# Approximate values from a learned model for possibly hypothetical materials (not calculations)

VIr on Si(001), with Hf segregated at the interface by ML-r2SCAN with HSE06 band edges (remark: this method failed a lab check) -> n-type barrier height 0.52 eV
PdTe₂ on Ge(110) by ML-r2SCAN with HSE06 band edges (remark: this method failed a lab check) -> n-type barrier height 0.57 eV
W₅Si₃ on ZnO(0001̄) by ML-r2SCAN with HSE06 band edges (remark: this method failed a lab check) -> n-type barrier height -0.05 eV
MgIn on O-terminated diamond(001) by ML-r2SCAN with HSE06 band edges (remark: this method failed a lab check) -> n-type barrier height 4.18 eV
Zr₂Ga on diamond(111) by ML-r2SCAN with HSE06 band edges (remark: this method failed a lab check) -> n-type barrier height 4.03 eV
ZrGa on AlGaN2(10-10) by ML-r2SCAN with HSE06 band edges (remark: this method failed a lab check) -> n-type barrier height 1.69 eV
V3Sb on Ga2AsSb(001) by ML-r2SCAN with HSE06 band edges (remark: this method failed a lab check) -> n-type barrier height 0.21 eV
LaSn₃ on BAs(001) by ML-r2SCAN with HSE06 band edges (remark: this method failed a lab check) -> n-type barrier height 1.22 eV
V₃Pd on 4H-SiC(0001̄) by ML-r2SCAN with HSE06 band edges (remark: this method failed a lab check) -> n-type barrier height 1.23 eV
Ti₅Ge₃ on AlN(0001̄) by ML-r2SCAN with HSE06 band edges (remark: this method failed a lab check) -> n-type barrier height 2.69 eV
ZrGa₂ on ZnO(101̄0) by ML-r2SCAN with HSE06 band edges (remark: this method failed a lab check) -> n-type barrier height -0.37 eV
PdGa on Cd₂SeTe(001) by ML-r2SCAN with HSE06 band edges (remark: this method failed a lab check) -> n-type barrier height 0.10 eV
ScSe on ZnO(0001) by ML-r2SCAN with HSE06 band edges (remark: this method failed a lab check) -> n-type barrier height -0.28 eV
Mg2Y on GaAs(001) by ML-r2SCAN with HSE06 band edges (remark: this method failed a lab check) -> n-type barrier height 0.29 eV
Pd₂As on SiGe(001) by ML-r2SCAN with HSE06 band edges (remark: this method failed a lab check) -> n-type barrier height 0.77 eV
Pt₅Ga₃ on O-terminated diamond(111) by ML-r2SCAN with HSE06 band edges (remark: this method failed a lab check) -> n-type barrier height 3.90 eV
Ca5Ag3 on H-terminated diamond(111) by ML-r2SCAN with HSE06 band edges (remark: this method failed a lab check) -> n-type barrier height 3.58 eV
NbB₂ on AlN(0001̄) by ML-r2SCAN with HSE06 band edges (remark: this method failed a lab check) -> n-type barrier height 2.50 eV
LuSi on AlN(0001) by ML-r2SCAN with HSE06 band edges (remark: this method failed a lab check) -> n-type barrier height 2.17 eV
Zr₃Si₂ on In₂AsP(001) by ML-r2SCAN with HSE06 band edges (remark: this method failed a lab check) -> n-type barrier height -0.02 eV
Be₂Fe on Si(001), with Zn segregated at the interface by ML-r2SCAN with HSE06 band edges (remark: this method failed a lab check) -> n-type barrier height 0.51 eV
YAg on 6H-SiC(0001) by ML-r2SCAN with HSE06 band edges (remark: this method failed a lab check) -> n-type barrier height 1.07 eV
Ti₃Ir on Si(001), with W segregated at the interface by ML-r2SCAN with HSE06 band edges (remark: this method failed a lab check) -> n-type barrier height 0.28 eV
NbAu₂ on 4H-SiC(0001) by ML-r2SCAN with HSE06 band edges (remark: this method failed a lab check) -> n-type barrier height 1.51 eV